Q: What does ML-r²SCAN give for Sc2GeI2 (R-3m)?
A: The modulus of rigidity (G) is 14 GPa.

Task: estimate the ML-r²SCAN result for CeCuGe2 (Cmcm).
Answer: modulus of rigidity (G) 48 GPa

Task: estimate the ML-r²SCAN+rVV10 result for Er3Cd11 (Immm).
Answer: modulus of rigidity (G) 25 GPa

Task: estimate the ML-r²SCAN result for Ca4Ni5P5 (Cmcm).
Answer: modulus of rigidity (G) 58 GPa